Estimates for ideal, clean interfaces

ML-estimated r²SCAN+rVV10 gives Zr2InN(10-10) [P63/mmc] grown on Ni3Si(100) [Pm-3m] a work of separation of 2.71 J/m².
ML-estimated r²SCAN+rVV10 gives SrTl(100) [Pm-3m] grown on WB(112) [I41/amd] a work of separation of 2.2 J/m².
ML-estimated r²SCAN+rVV10 gives SrSn(001) [Cmcm] grown on Lu2Si2O7(010) [C2/m] (remark: this method failed a lab check: work of separation) a work of separation of 1.05 J/m².
ML-estimated r²SCAN+rVV10 predicts that SrNb4O6(001) [P4/mmm] grown on ScPdSb(100) [F-43m] (remark: this method failed a lab check: work of separation) has a work of separation of 1.16 J/m².
ML-estimated r²SCAN+rVV10 predicts that PbS(111) [Fm-3m] grown on SrIn2P2(0001) [P63/mmc] has a work of separation of 0.77 J/m².
ML-estimated r²SCAN+rVV10 predicts that RuAl(110) [Pm-3m] grown on Ni3P(110) [I-4] has a work of separation of 3.55 J/m².
ML-estimated r²SCAN+rVV10 gives CrB(111) [Cmcm] grown on Ba2NF(01-12) [R-3m] (remark: this method failed a lab check: work of separation) a work of separation of 0.89 J/m².
ML-estimated r²SCAN+rVV10 gives Cr2AlC(10-10) [P63/mmc] grown on Co(100) [Fm-3m] a work of separation of 2.87 J/m².